Learned estimates of DFT results for possibly hypothetical materials:

Pd(001)/B-terminated ZrB2(0001) interface | ML-r2SCAN+rVV10 (remark: this method failed a lab check) | work of separation 4.92 J/m²
Co(0001)/Cu2O(111) interface | ML-r2SCAN+rVV10 (remark: this method failed a lab check) | work of separation 2.43 J/m²
Pb(111)/NbC(001) interface | ML-r2SCAN+rVV10 (remark: this method failed a lab check) | work of separation 1.01 J/m²
Ag(001)/Mg-terminated MgB2(0001) interface | ML-r2SCAN+rVV10 (remark: this method failed a lab check) | work of separation 2.24 J/m²
CuAu(101)/NiSi2(110) interface | ML-r2SCAN+rVV10 (remark: this method failed a lab check) | work of separation 2.49 J/m²
In(101)/Ti5Si3(10−10) interface | ML-r2SCAN+rVV10 (remark: this method failed a lab check) | work of separation 1.97 J/m²
CuZn(110)/C54-type TiSi2(111) interface | ML-r2SCAN+rVV10 (remark: this method failed a lab check) | work of separation 2.24 J/m²
Sr(001)/VC(001) interface | ML-r2SCAN+rVV10 (remark: this method failed a lab check) | work of separation 1.42 J/m²
CuAu(101)/ReB2(11−20) interface | ML-r2SCAN+rVV10 (remark: this method failed a lab check) | work of separation 3.49 J/m²
TiN(001)/MoO2(−101) interface | ML-r2SCAN+rVV10 (remark: this method failed a lab check) | work of separation 1.48 J/m²
Rh(111)/MoSi-terminated Mo3Si(001) interface | ML-r2SCAN+rVV10 (remark: this method failed a lab check) | work of separation 4.83 J/m²
Os(0001)/Ni2Si(210) interface | ML-r2SCAN+rVV10 (remark: this method failed a lab check) | work of separation 4.68 J/m²